# Output of a DFT surrogate for materials that may not exist

With ML-DD-RSH-CAM, we obtain for a P vacancy in MnSiP3 in Pnma (remark: further charges may be stable) a transition level above valence band (+1/0) of 0.36 eV.
Calculations on F on O's site in Mg2V2O7 in P21/c with ML-HSE06 hybrid DFT (remark: further charges may be stable) yield a transition level above valence band (+1/0) of 2.44 eV.
Calculations on interstitial In in Cd3InAsS3 in P3m1 with ML-HSE06 hybrid DFT (remark: further charges may be stable) yield a transition level above valence band (+1/0) of 1.28 eV.
With ML-DD-RSH-CAM, we obtain for Se incorporated on the P sublattice in Mg3AsP in P3m1 (remark: further charges may be stable) a transition level above valence band (+1/0) of 1.81 eV.
With ML-DD-RSH-CAM, we obtain for an As antisite on the In site in ordered In0.25Al0.75As in P-43m (remark: further charges may be stable) a transition level above valence band (+1/0) of 1.24 eV.
With ML-HSE06 hybrid DFT, we obtain for Nd on Sr's site in SrV2O6 in C2/m (remark: further charges may be stable; 4f levels left out) a transition level above valence band (+1/0) of 3.31 eV.
With ML-HSE06 hybrid DFT, we obtain for In incorporated on the Cd sublattice in CdSiAsP in I2_12_12_1 (remark: further charges may be stable) a transition level above valence band (+1/0) of 1.84 eV.
With ML-r2SCAN with HSE06 band edges, we obtain for Sn incorporated on the Bi sublattice in Hf2RuPdBi2 in I-42d (remark: further charges may be stable) a transition level above valence band (+1/0) of 0.02 eV.
Calculations on Cl incorporated on the O sublattice in gallium(III) oxide in C2/m with ML-r2SCAN with HSE06 band edges (remark: further charges may be stable) yield a transition level above valence band (+1/0) of 4.17 eV.
With ML-DD-RSH-CAM, we obtain for Zr incorporated on the Y sublattice in YAl3N4 in Cm (remark: further charges may be stable) a transition level above valence band (+1/0) of 3.89 eV.
Calculations on Pb incorporated on the Si sublattice in K3YbSi2O7 in P6_3/mcm with ML-r2SCAN with HSE06 band edges (remark: further charges may be stable) yield a transition level above valence band (+1/0) of 1.08 eV.
With ML-DD-RSH-CAM, we obtain for a F vacancy in SrLuF5 in C2/c (remark: further charges may be stable) a transition level above valence band (+1/0) of 8.97 eV.